A machine-learned model estimated all of the following values to approximate the stated functional; they are not calculations or measurements. Some random noise has been added.

For reference, the surrogate HSE06 pair binding energy (neutral charge states, negative if unbound) for interstitial Ta with B substituting for Si as its nearest neighbour in SiGe, ordered as zinc blende (the real alloy is random) is 1.6 eV.
The surrogate HSE06 functional places the stepwise interstitial binding energy for the complex formed when an extra Cr atom between lattice sites joins the dopant-decorated vacancy SV in silicon (remark: all defects neutral) at 2.97 eV.
Method: surrogate HSE06; property: pair stabilization energy (energy saved by combining two neutral defects into a neutral complex); structure: SiGe (F-43m) with the Zn_Si substitutional defect sitting right next to an extra N atom between lattice sites; value: 1.43 eV.
The short answer is that the surrogate HSE06 pair binding energy for vanadium on the Si sublattice with one Li atom in place of a host Si atom as its nearest neighbour in SiGe, ordered as zinc blende (the real alloy is random) (remark: all defects neutral) is about 1.4 eV.
The surrogate HSE06 prediction for the trap binding energy (last interstitial only, all species neutral, positive if trapped) of the complex formed when interstitial Mn joins the vacancy-dopant cluster In4V in Si (Fd-3m) is about 1.5 eV.
For reference, the surrogate HSE06 pairwise binding energy for an interstitial Co atom immediately neighbouring one Na atom in an interstitial position in germanium (remark: all defects neutral) is 0.8 eV.
For reference, the surrogate HSE06 trapping energy (energy released when the neutral cluster binds one more neutral interstitial) for a single Ta interstitial added to a complex of one vacancy and one Te on adjoining lattice sites in Si (Fd-3m) is 3.2 eV.
[surrogate HSE06] The defect binding energy (pair and separate parts all uncharged, positive means bound) for the nearest-neighbour configuration of Pd substituting for Si and Mg on the Ge sublattice in SiGe, ordered as zinc blende (the real alloy is random) is 1.8 eV.
The neutral binding energy (referenced to the two isolated neutral defects, positive if pairing is favoured) obtained with surrogate HSE06 for the nearest-neighbour pair of interstitial vanadium and the Ge-on-Si substitution in silicon is 0.1 eV.
In the case of a pair of adjacent defects in germanium comprising the Ga_Ge substitutional defect and substitutional Re on the Ge site, the binding energy (neutral pair relative to its separate neutral parts, positive if bound) from surrogate HSE06 is about -0.21 eV.
